Estimated by a model fitted to DFT

Formula, Case, Theory, Migration barrier [eV]
Ga2O3, "interstitial As with charge +1, β-phase", ML-estimated HSE06, 0.58